Machine-learning estimates, not calculations

* wurtzite zinc oxide (#186), O interstitial paired with Nb replacing Zn (O_i–Nb_Zn): estimated HSE06 (remark: shallow levels aren't counted) E_c − ε(2+/+) 0.7 eV
* 4H-silicon carbide, Pd replacing Si paired with F replacing C (Pd_Si–F_C): estimated HSE06 (remark: shallow levels aren't counted) E_c − ε(0/-) 0.91 eV